# Predictions of a model fitted to DFT for real and hypothetical materials

Co$_{9}$In$_{2}$Mg$_{4}$Mo (P6/mmm) by ML-DFT (r2SCAN) => cohesion energy 3.7 eV per atom
AuCl$_{6}$Rh (C2) by ML-hybrid DFT (HSE06) => estimated band gap including spin-orbit coupling 1.9 eV